Compound  Functional  Remark  Electron barrier [eV]
TiPt₃/Si (100) Schottky contact, with segregated Ca  ML-r²SCAN with HSE06 band edges  this method failed a lab check  0.5
CrB₂/GaAs (100) Schottky contact  ML-r²SCAN with HSE06 band edges  this method failed a lab check  0.6
Ni4B3 on diamond(001)  ML-r²SCAN with HSE06 band edges  this method failed a lab check  4.5
Pd₂Ga/In₂AsP (001) Schottky contact  ML-r²SCAN with HSE06 band edges  this method failed a lab check  0.0
VPd₃/ZnTe (110) Schottky contact  ML-r²SCAN with HSE06 band edges  this method failed a lab check  1.1
ErGa₃/AlGaN₂ (000-1) Schottky contact  ML-r²SCAN with HSE06 band edges  this method failed a lab check; 4f levels left out  2.0
Pt₃Si/4H-SiC (000-1) Schottky contact  ML-r²SCAN with HSE06 band edges  this method failed a lab check  1.1
MoB on Si(110), with segregated Ba  ML-r²SCAN with HSE06 band edges  this method failed a lab check  0.3